A fitted model's guesses (not calculations).

β-Al0.5In0.5GaO3/β-Al0.25In0.25Ga1.5O3 on β-AlIn0.5Ga0.5O3(−201) was studied in an ML model of a dielectric-dependent hybrid + spin-orbit coupling (remark: this method failed a lab check), where its Ec(second layer) - Ec(first layer) equals -0.06 eV.
Within ML-DFT (r2SCAN), KPrPdO3 (C2/m) is found to have a static k value of 13.0.
a (101)-oriented RbYTe4 surface (P4/nbm) (from the bulk band edges) was studied in ML-hybrid DFT (HSE06), where its IP equals 4.05 eV.
amorphous Al38Ga33In29 oxide was studied in ML-r2SCAN+rVV10 (remark: a learned potential made the glass), where its formation energy relative to the pure elements equals -2.38 eV per atom.
a Zn0.9375Cd0.0625S0.1875Se0.8125/AlAs heterostructure (substrate: GaAs(001)) was studied in ML-HSE06 + spin-orbit coupling (remark: this method failed a lab check), where its Ec(second layer) - Ec(first layer) equals 0.19 eV.
Within ML-DFT (r2SCAN), a (11-20)-oriented Fe3Al2Ge surface (P63/mmc) is found to have a WF of 4.21 eV.
Within ML-r2SCAN+U, YGa(BO3)2 (R-3) is found to have an electron effective mass m* of 0.96 m₀.
The (01-18) surface of Ta4CN3 (R-3m) was studied in ML-DFT (r2SCAN), where its hydrogen adsorption energy calculated with the r²SCAN functional equals -0.54 eV.